Estimates, from a fitted model

For each compound: ML-estimated direct gap [electron volts]; ML-estimated static dielectric constant; ML-estimated highest phonon frequency [cm⁻¹]
BiBr4Cs2I2Li is 2.99, 11.4, 220
MoSe3 (Pnma) is 1.03, 12.0, 360
zinc aluminum gold oxide (ZnAl1.14Au0.86O4) is 3.20, 10.2, 740
cesium vanadium telluride (Cs3V3Te11) (P21/c) is 0.70, 12.2, 300
N2Nd4O3 is 1.92, 28.0, 540
Hg3Te2F2 is 2.49, 21.5, 290
BrIPb is 2.72, 28.3, 140
cesium strontium iodide (Cs4SrI6) is 5.22, 5.9, 100
Lu6O12Te is 4.85, 14.5, 750
LiBr0.7Cl0.3 is 7.12, 12.5, 210
KSn0.9Ge0.1As is 0.75, 13.0, 240
titanium hafnium sulfide (Ti0.8Hf0.2S3) is 1.43, 13.6, 550
lanthanum bismuth sulfide (La1.08Bi0.92S3) is 1.36, 46.0, 300
dysprosium beryllium silver sulfide (Dy4Be9Ag6S18) is 2.88, 13.1, 530
OP is 5.09, 4.68, 1000
C2K2Te is 3.14, 8.1, 1500